Task: estimate the ML-r2SCAN+rVV10 result for La2FeSi in R3m.
Answer: ħω_p 1.82 eV

Task: estimate the ML-r²SCAN result for tetragonal Cu₂Pd₉Si in P4/mmm.
Answer: ħω_p 4.48 eV

Task: estimate the ML-r²SCAN result for ZrIrSi in P-62m.
Answer: ħω_p 2.99 eV

Task: estimate the ML-r²SCAN result for Ti3Ga6Ni3Te2Pt2 in Cmcm.
Answer: ħω_p 2.40 eV

Task: estimate the ML-r²SCAN result for orthorhombic MnLiN in Pmn2₁.
Answer: ħω_p 1.55 eV

Q: What does ML-r²SCAN give for tetragonal In₂Ca₄O in I4₁/amd?
A: The ħω_p is 2.02 eV.

Q: What does ML-r²SCAN give for orthorhombic Sn₈Mn₁₁ in Pnma?
A: The ħω_p is 2.31 eV.

Task: estimate the ML-r²SCAN result for rhombohedral Os₉Ga₃Ta₈Sc₄ in R-3m.
Answer: ħω_p 2.27 eV

Q: What does ML-r²SCAN give for rhombohedral RhLa₃Ti₄ in R-3m?
A: The ħω_p is 2.43 eV.

Q: What does ML-r²SCAN give for Ca4Y3Sn3IrRh in C2/m?
A: The ħω_p is 2.06 eV.

Q: What does ML-r²SCAN give for cubic AlCrCo₂ in Fm-3m?
A: The ħω_p is 2.75 eV.

Q: What does ML-r²SCAN give for Y2NiGe2 in C2/m?
A: The ħω_p is 2.51 eV.